Approximate values from a learned model (not calculations)

[ML-r2SCAN+rVV10] P-3m1 HfS2(0001) on R-3m Ba3V2O8(0001), fit 2 (remark: this method failed a lab check): work of separation = 0.27 J/m2
[ML-r2SCAN+rVV10] I4mm Pb2ZrTiO6(100) [perovskite (110)] on I-42d CdSiAs2(101) (remark: this method failed a lab check): work of separation = 0.75 J/m2
[ML-r2SCAN+rVV10] film of Ti2O(01-11) on trigonal La2O3(01-11) (remark: this method failed a lab check): work of separation = 1.59 J/m2
[ML-r2SCAN+rVV10] film of Ba3SiO5(001) on Fe2B(101) (remark: this method failed a lab check): work of separation = 1.62 J/m2
[ML-r2SCAN+rVV10] P21/c La2Si2O7(011) on I4/mmm NbPd3(112) (remark: this method failed a lab check): work of separation = 1.34 J/m2
[ML-r2SCAN+rVV10] film of LaPt2(111) on hexagonal Si3N4(0001) (remark: this method failed a lab check): work of separation = 3.44 J/m2
[ML-r2SCAN+rVV10] film of ThS2(100) on ZrRh3(100) (remark: this method failed a lab check): work of separation = 2.73 J/m2
[ML-r2SCAN+rVV10] Fm-3m Th(100) on F-43m InP(110) (remark: this method failed a lab check): work of separation = 2.29 J/m2
[ML-r2SCAN+rVV10] film of PbI2(0001) [4H polytype] on RbTmS2(0001), lattice match 3 (remark: this method failed a lab check): work of separation = 0.19 J/m2
[ML-r2SCAN+rVV10] film of Pd2Si(10-10) on RbPrSe2(10-11) (remark: this method failed a lab check): work of separation = 0.87 J/m2
[ML-r2SCAN+rVV10] I4/mmm SrO2(001) on Pnma GeS(100) (remark: this method failed a lab check): work of separation = 0.41 J/m2
[ML-r2SCAN+rVV10] film of LiBr(100) on hexagonal BN(0001) (remark: this method failed a lab check): work of separation = 0.25 J/m2
[ML-r2SCAN+rVV10] film of NbFeSb(110) on Ar(100) (remark: this method failed a lab check): work of separation = 0.12 J/m2
[ML-r2SCAN+rVV10] film of TmIn3(100) on Nb5Si3(101) (remark: this method failed a lab check): work of separation = 2.74 J/m2
[ML-r2SCAN+rVV10] P63/mmc BN(0001) on Fm-3m NbN(100) (remark: this method failed a lab check): work of separation = 0.53 J/m2
[ML-r2SCAN+rVV10] film of Ti2AlN(0001) on PtGe2(010) (remark: this method failed a lab check): work of separation = 3.87 J/m2